compound	method	remark	ε(0)
glassy P2O5/B2O3-doped SiO2 (9.4 mol% P2O5 and 7.6 mol% B2O3)	ML-r2SCAN meta-GGA	a learned potential made the glass	3.89
glassy Te60Ge19As15Sb6	ML-r2SCAN meta-GGA	a learned potential made the glass	26.7
glassy Al2O3-SiO2-ZrO2 (31.3 mol% SiO2 and 19.4 mol% ZrO2, balance Al2O3)	ML-r2SCAN meta-GGA	a learned potential made the glass	8.9
glassy SiO2-B2O3-ZnO-CaO (14.4 mol% ZnO, 11.1 mol% B2O3 and 3.3 mol% CaO, balance SiO2)	ML-r2SCAN meta-GGA	a learned potential made the glass	4.70
glassy SiO2-ZnO-ZrO2 (33 mol% ZnO and 32 mol% ZrO2, balance SiO2)	ML-r2SCAN meta-GGA	a learned potential made the glass	12.0
amorphous Hf69Ti17Si9Zr5 oxide	ML-r2SCAN meta-GGA	a learned potential made the glass	18.7
amorphous Si77Ca9La9Li5 oxide	ML-r2SCAN meta-GGA	a learned potential made the glass	6.34
glassy Ga0.5Al0.5O1.5	ML-r2SCAN meta-GGA	a learned potential made the glass	10.0